Formula, Symmetry, System, Functional, Remark, Result
Y16Rh15Sn, Fm-3m, (110) surface, an ML model of the study of adsorption in HSE06 (starting from r2SCAN's structures), -, ΔE_O* (HSE06) -2.0 eV
Ba2CoAu, Amm2, "neutral Au vacancy, Au-rich", ML-r²SCAN, -, energy of formation 1.5 eV
interface between RhPb₂ and zinc oxide (0001̄), -, -, ML-r²SCAN, -, areal energy density of the interface 1.0 J m-2
TaAu₃Te₄, P4̄3m, F interstitial defect, "an ML model of the study of a defect (r2SCAN+rVV10, against HSE06's band edges)", further charges may be stable, "E_form (mid-gap Fermi level, growth conditions favoring the defect) 1.0 eV"
Sr2ZnN2, P63/mmc, (10-10) surface, ML-r²SCAN, -, VBM depth below vacuum 2.4 eV
amorphous Fe₆₄Ta₁₀Zr₇B₁₉ (at.%), -, -, ML-r²SCAN, a learned potential made the glass; the modulus is about 15% above a fully relaxed glass's, Young's modulus 160 GPa
C₁₂H₁₃F₂OP, Cc, -, ML-r2SCAN+rVV10, -, hole effective mass 12 m0
interface between iron tetraboride and gallium nitride (0001), -, -, ML-r²SCAN, -, areal energy density of the interface 1.9 J m-2
interface between TaRh₃ and silicon(111), -, -, ML-r2SCAN with HSE06 band edges, this method failed a lab check, barrier height Φ_Bn 0.6 eV
CaSnP₂O₈, Pnma, -, ML-r²SCAN, -, bulk modulus 73 GPa
Nb₂C₃, Pnma, "V_C migration, path: the easiest", ML-r2SCAN on a learned potential's paths, -, diffusion barrier 1.5 eV
Ti₂Te₃, R3̄, -, ML-r²SCAN, -, bulk modulus 49 GPa
CoGa(110) deposited on nickel arsenide (101̄0), -, -, ML-r2SCAN+rVV10, this method failed a lab check, ideal work of separation (W_sep) 2.1 J m-2
Im-3m Na(110) on Fddd Ag2SO4(001), -, -, ML-r2SCAN+rVV10 with HSE06 band edges, this method failed a lab check, barrier height Φ_Bn 0.6 eV
Ni₅Ga₂BaGe₄, P4/mmm, -, ML-vdW-DF-cx, -, estimated bandgap 0.0 eV
Ga₃Hf, I4/mmm, -, ML-r²SCAN, -, plasma energy ħω_p (r2SCAN) 5.4 eV
CdPd₂MnSb₂(101) surface, I4̄2d, -, ML-r²SCAN, -, E_ads(O) from r2SCAN 0.5 eV
rhodium(111)/bismuth tetratitanate (100), -, -, ML-r2SCAN+rVV10 with HSE06 band edges, this method failed a lab check, barrier height Φ_Bn 0.9 eV
In0.3125Ga0.6875N/Al0.75Ga0.25N on GaN(0001), -, -, ML-HSE06 with spin–orbit coupling, this method failed a lab check, VBM of In₀.₃₁₂₅Ga₀.₆₈₇₅N relative to Al₀.₇₅Ga₀.₂₅N 0.8 eV
Dy3Mn2Ge3, Cmcm, (010) surface, an ML model of the study of adsorption in HSE06 (starting from r2SCAN's structures), -, ΔE_N* (HSE06) -0.8 eV
cadmium(0001) bonded to sodium tantalate (120) (orthorhombic perovskite structure), -, -, ML-r2SCAN+rVV10, this method failed a lab check, separation work 0.4 J m-2
In₃TeAsSe₂, P2₁/c, -, ML-HSE06, -, estimated bandgap 1.1 eV
CaSrKCsBr₆, P1̄, -, ML-r2SCAN+U+rVV10, -, ΔE_f -2.2 eV per atom
Tm₆Ge₂N, P6̄2m, -, ML-r²SCAN, -, plasma energy ħω_p 2.1 eV
CuPd(110) on HfO2(100) (polar orthorhombic hafnia structure), -, -, ML-r2SCAN+rVV10 with HSE06 band edges, -, barrier height Φ_Bn 2.2 eV
Zn4Ru2Co, Fdd2, -, ML-r²SCAN, -, plasma energy ħω_p 2.9 eV
C₆H₁₁N₂O₄P, P1̄, -, ML-HSE06, -, ion-clamped dielectric constant 2.6
iron(110) bonded to lithium phosphate (010) (lithiophosphate structure), -, -, ML-r2SCAN+rVV10 with HSE06 band edges, -, barrier height Φ_Bn 3.9 eV
CuErO₂, P6₃/mmc, -, ML-r²SCAN, -, average electron effective mass 0.7 m0
amorphous (ZnO)₀.₅₂₁(SnO₂)₀.₃₆₅(In₂O₃)₀.₀₄₂(GeO₂)₀.₀₇₃, -, -, ML-r2SCAN+rVV10, a learned potential made the glass, formation energy per atom (E_form) -1.7 eV per atom
yttrium mononitride, P6₃mc, N vacancy, ML-r2SCAN with HSE06 band edges, further charges may be stable, (0/1−) acceptor level above the valence band 2.8 eV
calcium magnesium tungstate(311̄) surface, C2/m, -, ML-r²SCAN, -, VBM depth below vacuum 6.4 eV